According to ML-r2SCAN meta-GGA, intermetallic MnPdCu₂ [No. 59] has a plasma frequency of 5.63 eV.